Approximate values from a learned model for materials that may not exist (not simulated directly):

compound  space group  case  theory  remark  result
La₂Ga₄CuAg₆Pt₆  Cmmm  -  ML-r2SCAN  -  ωp 4.29 eV
TlScO₃  Ibca  -  ML-r²SCAN+U, with HSE06's ε∞  -  εs 18.8
CaB4O7  Pnma  (101) surface  ML-BEEF-vdW, on RPBE's structures  -  energy of adsorption Ead of hydrogen at the BEEF-vdW level 1.42 eV
(B₂O₃)₀.₅₃(Ta₂O₅)₀.₄₇ glass  -  -  ML-r2SCAN  a learned potential made the glass  static relative permittivity 10.3
FeF₃  Pmmn  (113) face, from the bulk band edges  ML-r²SCAN+U  -  ionization potential (IP) 10.78 eV
interface of Al₀.₁₂₅Ga₀.₈₇₅As with GaAs₀.₇₅P₀.₁₂₅Sb₀.₁₂₅ grown on GaAs(001)  -  -  ML-HSE06 + SOC  this method failed a lab check  Ec(GaAs₀.₇₅P₀.₁₂₅Sb₀.₁₂₅) - Ec(Al₀.₁₂₅Ga₀.₈₇₅As) -0.03 eV
Bi in Cu at 900 K  -  -  ML-r2SCAN  -  grain boundary segregation free energy -1.00 eV
Pd  Fm-3m  dilute Cu solute  ML-r2SCAN  -  heat of solution with respect to the pure elemental solute -0.19 eV
tin dioxide (100) (rutile structure) covered by iron(110)  -  -  ML-r²SCAN+rVV10  this method failed a lab check  ideal work of separation 2.74 J m-2
amorphous As41Ga8Ge4S22Se25  -  -  an ML model of a learned potential  -  density (d) 3.99 g/cc
Sr₃CoMo₃O₁₃  Cm  -  ML-PBEsol+U  -  εs 10.5
KGaF₄  Pnma  (210) face, from the bulk band edges  ML-HSE06  -  ionization potential (IP) 10.65 eV
RaSr₂Pr₄O₉  P3̄m1  -  ML-r2SCAN  -  high-frequency dielectric constant ε∞ (r2SCAN) 4.04
Mg₂Al₅Ir₅  R32  (0001) face  ML-r²SCAN+rVV10  -  electron work function 4.27 eV
Ba₃Pd₂  R3̄  -  ML-PBEsol  -  intrinsic resistivity at 300 K 89 uOhm cm
BaSr₅As₃IO₁₃  I4̄2d  -  ML-HSE06  -  estimated bandgap energy 5.07 eV
Y₂W₃O₁₂  R3̄c  -  ML-r²SCAN+U  -  shear elastic modulus 14.9 GPa
Be3CrB2Sb2O12  P-421m  at 300 K  ML-r2SCAN  -  monoisotopic lattice thermal conductivity 11.1 W/m-K
ClAuGa  Imm2  -  ML-r2SCAN  -  formation energy per atom -0.55 eV per atom
Na₂Hf₃MoN₄O₄  Fd3̄m  temperature: 300  ML-r2SCAN  -  isotopically pure average lattice thermal conductivity at 300 K (r2SCAN, BTE) 5.2 W/m-K
HoPtSn  P6̄2m  -  ML-r2SCAN  -  B0 122 GPa
(TeO₂)₀.₇₅₃(WO₃)₀.₁₇₂(P₂O₅)₀.₀₇₅ glass  -  -  ML-r²SCAN+rVV10  a learned potential made the glass  Young's modulus E 48.0 GPa
Cd₃Ti₂O₇  Cmc2₁  -  ML-r2SCAN  -  ε_inf 5.94
La7Mg9Ag7Sn2Pd  R3m  (11-23) surface  ML-r2SCAN  -  electron work function 3.31 eV